# Approximate values from a learned model (not first-principles results)

Task: estimate the ML-HSE06 + SOC result for the junction between Zn0.875Mg0.125S0.4375Se0.5625 and Si0.40625Ge0.59375, strained to AlAs (001) (remark: this method failed a lab check).
Answer: electron barrier from the first layer into the second -0.18 eV

Task: estimate the ML-HSE06 + SOC result for the junction between AlAs0.375Sb0.625 and In0.375Ga0.625As0.9375P0.0625, strained to GaP0.6875Sb0.3125 (001) (remark: this method failed a lab check).
Answer: electron barrier from the first layer into the second -0.31 eV